These calculated values have been blurred a little, so none is exact

1. 4H-SiC (P63mc), complex of Al in place of one Si atom and O on the C site: approximate HSE06 neutral binding energy 3.44 eV
2. monoclinic HfO2, Ba on Hf's site next to Zr on Hf's site: approximate HSE06 (remark: the host may rearrange around Ba_Hf–Zr_Hf(+1); a lower state of Ba_Hf–Zr_Hf(+1) may be missing; the host may rearrange around Ba_Hf(+1); a lower state of Ba_Hf(+1) may be missing) binding energy (positive if they attract) (Ba_Hf(+1) + Zr_Hf(0) → Ba_Hf–Zr_Hf(+1)) 0 eV
3. Hf0.5Zr0.5O2 in hafnia's polar orthorhombic form, with Hf and Zr in alternate (001) planes, F_O-Sc_Hf complex: approximate HSE06 binding energy (positive if they attract) (F_O(-1) + Sc_Hf(-1) → F_O–Sc_Hf(-2)) 0.09 eV
4. diamond cubic Si, complex of C in place of one Si atom and a Ni atom at an interstitial site: approximate HSE06 binding energy in the neutral charge state 0.09 eV
5. corundum (Al2O3), Ga atom occupying an Al site next to a Ti atom occupying an Al site: approximate HSE06 (remark: some electrons of Ga_Al(-2) may be the host's own) reaction energy gain for Ga_Al(-2) + Ti_Al(-1) → Ga_Al–Ti_Al(-3) -0.65 eV